Estimated by a model fitted to DFT

{"formula": "SiC", "case": "Ni_C–V_C pair, q = 0, 4H", "xc": "ML-predicted HSE06", "rate-limiting migration barrier [eV]": 4.38}